ML-HSE gives Ba2YZr3F20 (space group P1, No. 1) an estimated energy band gap of 2.57 eV. ML-r²SCAN+rVV10 predicts that amorphous Zr64Fe36 oxynitride with 90% N (remark: a learned potential made the glass) has a dens. of 5.73 g/cc. ML-r²SCAN+rVV10 with HSE06 band edges gives a Va_Sm center in CsSmGeS4 (space group P2_12_12_1, No. 19) (defect formation energy minimized over growth conditions) (remark: further charges may be stable) a formation energy for EF in the middle of the band gap of 1.86 eV. ML-r²SCAN+rVV10 gives a SnSe2(0001) [P-3m1]/InGaAs2(001) [P-4m2] [zincblende (100)] stack (remark: this method failed a lab check) a work of separation per unit area of 0.46 J/m². ML-r²SCAN gives La2Pr3Co3Ge14 (space group Pmmm, No. 47) (remark: 4f levels left out) an estimated energy band gap of 0.00 eV. ML-r²SCAN+rVV10 predicts that LiSn2Te3 (space group R-3m) has a compression modulus of 38.1 GPa. ML-r²SCAN predicts that Ba3Ir2Sn4 (space group C2/m, No. 12) has a compression modulus of 47.6 GPa. ML-r²SCAN+rVV10 with HSE06 band edges predicts that Ni(001) on a ZnO(10−10) substrate has an n-type barrier height of 0.25 eV. ML-r²SCAN+rVV10 predicts that Sb(0001) on a BaO-ended BaSnO3(001) substrate (remark: this method failed a lab check) has an interface separation energy of 0.35 J/m². ML-r²SCAN+rVV10 gives the (100) facet of Ho2Cd8Hg28Te39 (space group P-4m2, No. 115) (remark: 4f levels left out) an IP of 5.24 eV. ML-r²SCAN gives ZnAl10O16 (space group R3m, No. 160) a Tr(κL)/3 of the isotopically pure material at 300 K (BTE, r2SCAN functional) of 22.2 W/(m·K). ML-r²SCAN predicts that a dilute Ir solute in Zr (space group P6/mmm) has a dissolution energy from the elemental solute of -0.76 eV. ML-r²SCAN predicts that TiIrCuSn (space group F-43m) has a modulus of rigidity of 30.3 GPa. ML-r²SCAN+rVV10 predicts that Fm-3m Al(110) on R-3 CaSnO3(01-12), fit 4 (remark: this method failed a lab check) has a work of separation per unit area of 1.71 J/m². ML-r²SCAN+rVV10 with HSE06 band edges gives the TiGa3(001) [I4/mmm]/NdN(100) [Fm-3m] interface (remark: this method failed a lab check; 4f levels left out) an n-type barrier height of -0.48 eV. ML-r²SCAN, quasi-harmonic to first order predicts that NiCoB2 (space group Pmmn, No. 59) has a mean linear thermal expansion coefficient at 300 K from r2SCAN of 8.0 ppm/°C. ML-r²SCAN predicts that PtMoAu2 (space group P4mm, No. 99) has a bare plasma frequency ωpl of 5.77 eV. ML-r²SCAN gives ordered Ta0.8Nb0.2Hf (space group P4/mmm, No. 123) a formation enthalpy of 0.07 eV atom⁻¹. ML-r²SCANh gives RbNbO2F2 (space group Pbcm, No. 57) an electronic dielectric constant of 2.94. ML-r²SCAN+rVV10 gives Cs5Nb2S4Cl9 (space group Immm, No. 71) (remark: without LO-TO splitting) a top zone-centre optical mode of 592 cm-1. ML-r²SCAN+rVV10 gives the La2GeI2 bilayer (space group No. 166) (remark: this method failed a lab check) a separation energy per unit area of 0.197 J/m². ML-r²SCAN+rVV10 predicts that an In(101) [I4/mmm]/NbTe4(100) [P4/mcc] stack (remark: this method failed a lab check) has a work of separation per unit area of 0.67 J/m². ML-RPBE predicts that the (02-21) facet of Ir3N8 (space group R-3, No. 148) has a DFT-RPBE adsorption energy E_ads of N of 0.92 eV. ML-r²SCAN gives the (001) facet of Sr2HfZrN4 (space group Pmma, No. 51) an E_surf of 0.76 J/m².